Surrogate-model predictions

Pm$\bar{3}$m VTc(110) deposited on Pmmn Cu$_{3}$Sn(001) by ML-r2SCAN+rVV10 → work of separation 3.25 J/m2
P63/mcm Zr5Si3(10-10) on P21/c LaTaO4(100) by ML-r2SCAN+rVV10 (remark: this method failed a lab check: work of separation) → work of separation 2.04 J/m2
P6222 TaGe2(0001) on P-3m1 Li2CeP2(0001) by ML-r2SCAN+rVV10 (remark: this method failed a lab check: work of separation) → work of separation 1.12 J/m2
Fm$\bar{3}$m Rh$_{2}$P(111) deposited on R$\bar{3}$m Ti$_{5}$Al$_{2}$C$_{3}$(0001) by ML-r2SCAN+rVV10 → work of separation 4.61 J/m2
Cmmm Ta$_{5}$B$_{6}$(111) deposited on Pm$\bar{3}$m CoAl(100) by ML-r2SCAN+rVV10 → work of separation 5.49 J/m2
P$\bar{6}$m2 NbN(10$\bar{1}$1) deposited on Fm$\bar{3}$m GeTe(100) by ML-r2SCAN+rVV10 (remark: this method failed a lab check: work of separation) → work of separation 2.46 J/m2
Fd$\bar{3}$m LaMg$_{2}$(111) deposited on Fm$\bar{3}$m Co$_{2}$FeAl(111) by ML-r2SCAN+rVV10 → work of separation 3.13 J/m2
Pnma MoGe2(101) on I4/mmm Pr2O2Te(101) by ML-r2SCAN+rVV10 (remark: this method failed a lab check: work of separation) → work of separation 1.15 J/m2
Fm$\bar{3}$m Th(100) deposited on R$\bar{3}$m Cs$_{2}$O(10$\bar{1}$4) by ML-r2SCAN+rVV10 (remark: this method failed a lab check: work of separation) → work of separation 1.41 J/m2
Immm Nb$_{3}$B$_{4}$(001) deposited on I$\bar{4}$2d AgInSe$_{2}$(101) by ML-r2SCAN+rVV10 (remark: this method failed a lab check: work of separation) → work of separation 2.41 J/m2
Pm$\bar{3}$m Ni$_{3}$Ge(111) deposited on Fm$\bar{3}$m Co$_{2}$MnSn(111) by ML-r2SCAN+rVV10 → work of separation 3.93 J/m2
I4/mcm Co$_{2}$B(101) deposited on P2$_{1}$/m ZrTe$_{3}$(001) by ML-r2SCAN+rVV10 → work of separation 1.58 J/m2
Pnma SrHfO$_{3}$(001) deposited on Pnma YScO$_{3}$(001) by ML-r2SCAN+rVV10 → work of separation 3.5 J/m2
I4$_{1}$/amd YVO$_{4}$(100) deposited on R$\bar{3}$m TlBiS$_{2}$(0001) by ML-r2SCAN+rVV10 → work of separation 0.3 J/m2
Fm$\bar{3}$m Co(100) deposited on Im$\bar{3}$m Nb(100) by ML-r2SCAN+rVV10 → work of separation 4.2 J/m2
Pnma YAlO$_{3}$(001) deposited on P2$_{1}$/m HfSe$_{3}$(10$\bar{1}$) by ML-r2SCAN+rVV10 → work of separation 0.59 J/m2
F-43m BP(111)A on R-3m Al4C3(0001) by ML-r2SCAN+rVV10 → work of separation 1.77 J/m2
I4$_{1}$/amd Mo$_{2}$N(001) deposited on Pm$\bar{3}$m Mg$_{3}$NF$_{3}$(100) by ML-r2SCAN+rVV10 (remark: this method failed a lab check: work of separation) → work of separation 2.36 J/m2
R$\bar{3}$m KTbS$_{2}$(0001) deposited on F$\bar{4}$3m GaAs(111)B by ML-r2SCAN+rVV10 → work of separation 0.8 J/m2
Fm$\bar{3}$m MnO(100) deposited on Fm$\bar{3}$m SnF$_{3}$(100) by ML-r2SCAN+rVV10 → work of separation 0.83 J/m2
P63/mmc MoSe2(0001) on Pnma BaCu2Se2(001) by ML-r2SCAN+rVV10 → work of separation 0.38 J/m2
Fd$\bar{3}$m CoCr$_{2}$O$_{4}$(100) deposited on Fm$\bar{3}$m SrF$_{2}$(110) by ML-r2SCAN+rVV10 → work of separation 1.17 J/m2
In(101)–TaB(101) (CrB structure) interface by ML-r2SCAN+rVV10 (remark: this method has passed no lab check, and failed one on pairs that react) → work of separation 2.39 J/m2
Cmcm Zr$_{3}$AlN(001) deposited on Pna2$_{1}$ CdP$_{2}$(110) by ML-r2SCAN+rVV10 (remark: this method failed a lab check: work of separation) → work of separation 2.12 J/m2